compound & symmetry & method & predicted band gap E$_{g}$ [eV] \\
\hline
CsAgRe$_{2}$O$_{8}$ & C2/m & ML-HSE06 hybrid DFT & 4.48 \\